All values below are estimates from a machine-learned model of what the named method would give, not calculations or measurements. Some random noise has been added.

Density functional theory with ML-estimated r2SCAN+rVV10 puts the work of separation (relaxed, with the impurity staying on whichever surface gives the lower energy) for Pt(111) on Pt-ended PtCoO2(0001) (delafossite structure) with 4.2 F atoms per square nanometre trapped beneath the film (remark: this method has passed no lab check, and failed one on pairs that react) at 2.7 J/m2.
The relaxed separation energy per unit area that ML-estimated r2SCAN+rVV10 assigns to Pt(001) deposited over 3.6e14 atoms/cm² of C on Pd-ended delafossite-type PdCoO2(0001) (remark: this method has passed no lab check, and failed one on pairs that react) is about 4.4 J/m².
The predicted work of separation after relaxation for an interface holding S at a dose of 1.2e15 cm^-2 between Ag(111) and B-ended W2B(001) (CuAl2 structure) (remark: this method has passed no lab check, and failed one on pairs that react), using ML-estimated r2SCAN+rVV10, is about 0.75 J/m2.
Note on Au at an interstitial site directly beside an extra Au atom between lattice sites in hafnon, HfSiO4: binding energy (separated minus paired, all defects neutral) with ML-estimated HSE06 is about 0.76 eV.
The short answer is that the ML-estimated r2SCAN+rVV10 relaxed separation work (lower of the values for leaving the impurity on the film or on the substrate) for a film of Pd(111) on ζ-Fe2N-type Mo2C(111) with N at a dose of 1.1e15 cm^-2 at the interface (remark: this method has passed no lab check, and failed one on pairs that react) is 2.0 J/m².
Within the ML-estimated HSE06 approximation, the defect binding energy (pair and separate parts all uncharged, positive means bound) for C occupying one Si site in the first coordination shell of Se occupying one Si site in SiGe (F-43m) takes the value 0.5 eV.
In ML-estimated HSE06, the overall cluster binding energy (all species neutral, positive when more stable than the fully separated parts) associated with a vacancy with one Sn and one Zn on neighbouring lattice sites in silicon is about 3.07 eV.
The entry for the defect in Si (Fd-3m) made by adding an interstitial O atom to the vacancy-dopant cluster Te3V records the ML-estimated HSE06 capture energy (drop in energy on adding one neutral interstitial to the neutral cluster) as about 0.87 eV.
At the ML-estimated r2SCAN+rVV10 level, the work of separation after relaxation for In(101) on tetragonal zirconia-type HfO2(101) with O at 0.92 monolayer coverage trapped beneath the film (remark: this method failed a lab check: a work of adhesion's change between two substrates) is 1.1 J/m².
Applied to Ag(111) on rhenium diboride-type ReB2(11-20) with a sheet density of 4.7e14 S atoms per cm² where the two meet (remark: this method has passed no lab check, and failed one on pairs that react), ML-estimated r2SCAN+rVV10 gives the relaxed separation work (lower of the values for leaving the impurity on the film or on the substrate) as 0.97 J/m2.
For a pair of adjacent defects in Cu2O comprising the Bi_O substitutional defect and Bi occupying one O site (remark: all defects neutral), we find the ML-estimated HSE06 defect-defect binding energy to be -0.5 eV.
ML-estimated r2SCAN segregation energy (dopant energy at the best interface site minus that inside the semiconductor) for La (fcc) on Si(110) with the Zn interstitial at the interface (remark: an idealized interface): -2.25 eV.
Note on the Hf_i defect and one Fe atom in place of a host Sn atom side by side in SnO (remark: all defects neutral): pairwise binding energy with ML-estimated HSE06 is about 1.1 eV.
Our ML-estimated HSE06 estimate of the complex binding energy (sum of the two neutral formation energies minus that of the neutral pair) for a single Re atom replacing Cu with one Br atom in place of a host O atom as its nearest neighbour in Cu2O (Pn-3m) is 0.5 eV.
For a single W interstitial attached to a vacancy whose nearest neighbours include three Zn in Si (remark: all defects neutral), the stepwise interstitial binding energy expected from ML-estimated HSE06 is 2.2 eV.
Note that the ML-estimated r2SCAN interfacial segregation energy for an interface between amorphous Ta0.7La0.3O2.2 and Si(001) containing the Ga_Si substitutional defect (remark: an idealized interface; a learned potential made the glass) is -0.08 eV.
